A fitted model's guesses for materials that may not exist (not simulated directly).

formula; space group; functional; remark; result
Pa5Se4S; R-3m, #166; ML-r²SCAN; without LO-TO splitting; top zone-centre optical mode 251 cm-1
La5HfSe5; C2/m, #12; ML-GGA-PBEsol; -; intrinsic resistivity at 300 K 71 μΩ cm